TiSc2GeN (space group P4/mmm) was studied in ML-r2SCAN meta-GGA, where its interband imaginary permittivity ε″ at 5 eV equals 8.8.
yttrium niobium boride (YNb2B6) (space group P6/mmm) was studied in ML-r2SCAN meta-GGA, where its interband imaginary permittivity ε″ at 5 eV equals 9.8.
Within ML-r2SCAN+rVV10, Sn2GeS3 (space group Immm) is found to have an interband imaginary permittivity ε″ at 5 eV of 5.18.
Ba5H4S2 (space group R-3m) was studied in ML-r2SCAN+rVV10, where its interband imaginary permittivity ε″ at 5 eV equals 3.55.
intermetallic Ag4Zn7Ga (space group P-3m1) was studied in ML-r2SCAN meta-GGA, where its interband imaginary permittivity ε″ at 5 eV equals 2.36.
Sr3Mg6Cu2W (space group Pna21) was studied in ML-r2SCAN meta-GGA, where its interband imaginary permittivity ε″ at 5 eV equals 2.68.
Within ML-r2SCAN meta-GGA, intermetallic CaRu2 (space group Fd-3m) is found to have an interband imaginary permittivity ε″ at 5 eV of 5.58.
Within ML-r2SCAN meta-GGA, intermetallic La4YMg3 (space group P4/mmm) is found to have an interband imaginary permittivity ε″ at 5 eV of 3.58.
intermetallic Sr3YIn2 (space group Pmc21) was studied in ML-r2SCAN meta-GGA, where its interband imaginary permittivity ε″ at 5 eV equals 4.08.
intermetallic Ta4YNi (space group I422) was studied in ML-r2SCAN meta-GGA, where its interband imaginary permittivity ε″ at 5 eV equals 10.3.
strontium copper rhodium silicide (SrCuRhSi2) (space group I-4m2) was studied in ML-r2SCAN meta-GGA, where its interband imaginary permittivity ε″ at 5 eV equals 6.07.
tantalum vanadium silicide (TaV2Si) (space group Cmcm) was studied in ML-r2SCAN meta-GGA, where its interband imaginary permittivity ε″ at 5 eV equals 10.5.